Estimates for ideal, clean interfaces

When the Pb(001)/BaF2(110) interface is calculated with ML-predicted r2SCAN+rVV10 (remark: this method failed a lab check: a work of adhesion's change between two substrates), the work of separation is 0.3 J/m².
We ran ML-predicted r2SCAN+rVV10 on a film of tetragonal HfO2(100) on BaPbO3(001) and found that its work of separation is 2.1 J/m².
We ran ML-predicted r2SCAN+rVV10 on Fm-3m SrF2(110) on Fm-3m NaBr(110) and found that its work of separation is 0.6 J/m².
When P6/mmm ThIr5(10-10) on Pnma Pt2Ge3(001) is calculated with ML-predicted r2SCAN+rVV10, the work of separation is 3.2 J/m².
We ran ML-predicted r2SCAN+rVV10 on a film of As(0001) on CdTe(100) (remark: this method failed a lab check: work of separation) and found that its work of separation is 0.3 J/m².
We ran ML-predicted r2SCAN+rVV10 on the Zr(0001)/WB(112) interface (remark: this method has passed no lab check, and failed one on pairs that react) and found that its work of separation is 4.6 J/m².
We ran ML-predicted r2SCAN+rVV10 on P63/mmc Hf3Al3C5(0001) on I4/mmm Bi2O2Te(112) (remark: this method failed a lab check: work of separation) and found that its work of separation is 1.9 J/m².
When a film of MgSiAs2(101) on Mg2NF(001) is calculated with ML-predicted r2SCAN+rVV10, the work of separation is 0.8 J/m².